Estimates for ideal, clean interfaces

* ZrTe(11-20)/SrMg(110) interface: ML-predicted r2SCAN+rVV10 work of separation 1.19 J/m²
* Pd<sub>2</sub>B(010)/SrTiO<sub>3</sub>(110) interface: ML-predicted r2SCAN+rVV10 (remark: this method failed a lab check: work of separation) work of separation 1.06 J/m²